Estimates, from a fitted model

# ML-estimated melting temperature [K]; ML-estimated elastic modulus [GPa]
SnSiTe₃ is 840 30
Ta₂Zn is 2042 230
Fe₁₁VLa is 1498 160
MgPt₇ is 1897 210
AgBaAs₂Se₆ is 875 34
PbMgCl₄ is 718 27
SrIBr (space group Pnma, no. 62) is 938 29
Ge2Bi3Br13 is 493 18
EuLi2 is 631 14
Li4SiO4 is 1456 140
Pd₃P₁₅Br₂ is 1014 80
La₂MnS₄ is 1758 77
TaBH2SO8 is 875 68
BrCl is 219 12
PrCd3 is 1144 66
PtY₂ is 1742 67